Compound & Space group & System & Functional & Remark & Transition level above valence band (0/-1) [eV] \\
\hline
Mg$_{2}$GeS$_{4}$ & Pnma, No. 62 & P$_{\mathrm{S}}$ center & ML-HSE06 hybrid DFT & further charges may be stable & 1.60 \\
AlCdAsSe & R3m, No. 160 & Mg$_{\mathrm{Al}}$ center & ML-r²SCAN+rVV10 with HSE06 band edges & further charges may be stable & 0.12 \\
SrTe (strontium telluride) & Fm$\bar{3}$m, No. 225 & Na$_{\mathrm{Sr}}$ center & ML-HSE06 hybrid DFT & further charges may be stable & 0.12 \\
MgAg$_{2}$SiS$_{4}$ & I$\bar{4}$2m, No. 121 & v$_{\mathrm{Ag}}$ center & ML-HSE06 hybrid DFT & further charges may be stable & 0.20 \\
MgGa2O4 & P4122 & Cl on O's site & ML-r²SCAN with HSE06 band edges & further charges may be stable & 4.83 \\
ZnBeTe2 & I-42d & N on Te's site & ML-HSE06 hybrid DFT & further charges may be stable & 0.05 \\
In$_{2}$Se$_{3}$ (indium selenide) & Cc, No. 9 & N$_{\mathrm{Se}}$ center & ML-r²SCAN with HSE06 band edges & further charges may be stable & 0.39 \\
Ag$_{3}$PSe$_{4}$ & P$\bar{4}$3n, No. 218 & Se$_{\mathrm{Ag}}$ center & ML-r²SCAN+rVV10 with HSE06 band edges & further charges may be stable & 0.61 \\
K$_{2}$LaPuO$_{6}$ (potassium lanthanum plutonium oxide) & Fm$\bar{3}$m, No. 225 & v$_{\mathrm{O}}$ center & ML-r²SCAN with HSE06 band edges & further charges may be stable & 2.87 \\
SnAg$_{2}$Te$_{2}$S & Cmc2$_{1}$, No. 36 & v$_{\mathrm{S}}$ center & ML-HSE06 hybrid DFT & further charges may be stable & 0.44 \\
Ca$_{2}$Al$_{2}$Hf$_{2}$O$_{9}$ (calcium aluminum hafnium oxide) & Pbcn, No. 60 & Pd$_{\mathrm{Hf}}$ center & ML-r²SCAN with HSE06 band edges & further charges may be stable & 2.77 \\
ZrF$_{4}$ (zirconium fluoride) & P2$_{1}$/c, No. 14 & S$_{\mathrm{F}}$ center & ML-r²SCAN with HSE06 band edges & further charges may be stable & 5.16 \\
SnCdCu$_{2}$TeSe$_{3}$ & Cm, No. 8 & Al$_{\mathrm{Sn}}$ center & ML-r²SCAN+rVV10 with HSE06 band edges & further charges may be stable & 0.03 \\
Li2ZnSnS4 & Pc & Zn on Li's site & ML-HSE06 hybrid DFT & further charges may be stable & 2.98 \\
KAsWO$_{6}$ & P$\bar{1}$, No. 2 & v$_{\mathrm{As}}$ center & ML-HSE06 hybrid DFT & further charges may be stable & 2.17 \\
Cu$_{5}$AlS$_{4}$ (copper aluminum sulfide) & R3m, No. 160 & Zn$_{\mathrm{Cu}}$ center & ML-r²SCAN+rVV10 with HSE06 band edges & further charges may be stable & 1.49 \\
CuBeGaSe$_{3}$ (copper beryllium gallium selenide) & Cm, No. 8 & N$_{\mathrm{Se}}$ center & ML-HSE06 hybrid DFT & further charges may be stable & 0.04 \\
CsYS2 & R-3m & Cs on Y's site & ML-DD-RSH-CAM & further charges may be stable & 1.16 \\
MgTe$_{2}$O$_{3}$ & Pnma, No. 62 & v$_{\mathrm{Te}}$ center & ML-r²SCAN with HSE06 band edges & further charges may be stable & 0.69 \\
LaPS$_{4}$ & I4$_{1}$/acd, No. 142 & Be$_{\mathrm{La}}$ center & ML-HSE06 hybrid DFT & further charges may be stable & 0.81 \\
Mg2V2O7 & P21/c & V on Mg's site & ML-HSE06 hybrid DFT & further charges may be stable & 4.14 \\
Li$_{2}$O$_{2}$ (lithium oxide) & P$\bar{6}$2m, No. 189 & v$_{\mathrm{Li}}$ center & ML-HSE06 hybrid DFT & further charges may be stable & 0.88 \\
Ba$_{2}$SiTe$_{2}$S$_{2}$ & P$\bar{1}$, No. 2 & S$_{\mathrm{i}}$ center & ML-DD-RSH-CAM & further charges may be stable & 1.82 \\
Pt$_{2}$SiS$_{6}$ & C2/m, No. 12 & v$_{\mathrm{S}}$ center & ML-r²SCAN+rVV10 with HSE06 band edges & further charges may be stable & 1.61 \\
Sc$_{2}$Se$_{3}$ (scandium selenide) & Fddd, No. 70 & As$_{\mathrm{Se}}$ center & ML-HSE06 hybrid DFT & further charges may be stable & 0.38 \\
SmNbO4 & C2/c & Nb on Sm's site & ML-HSE06 hybrid DFT & further charges may be stable; 4f levels left out & 4.66 \\
BS & R-3m & P on S's site & ML-DD-RSH-CAM & further charges may be stable & 1.02 \\
Se & P3$_{1}$21, No. 152 & F$_{\mathrm{Se}}$ center & ML-HSE06 hybrid DFT & further charges may be stable & 0.83 \\
Ba$_{2}$MgAs$_{2}$ (barium magnesium arsenide) & Cmc2$_{1}$, No. 36 & Ru$_{\mathrm{Mg}}$ center & ML-HSE06 hybrid DFT & further charges may be stable & 1.05 \\
InVO$_{4}$ (indium vanadium oxide) & P2/c, No. 13 & Si$_{\mathrm{V}}$ center & ML-HSE06 hybrid DFT & further charges may be stable & 0.88 \\
Sb$_{2}$O$_{9}$S$_{2}$ & P4$_{1}$2$_{1}$2, No. 92 & O$_{\mathrm{i}}$ center & ML-r²SCAN with HSE06 band edges & further charges may be stable & 2.00 \\